Formula; Symmetry; Theory; Result
Pu2AlCr4Si4; R3m; ML-r²SCAN; formation energy per atom -0.37 eV/atom
Mn7Ga6Cu9Te6Se18; P6_3/mmc; ML-GGA-PBEsol; bulk modulus 60 GPa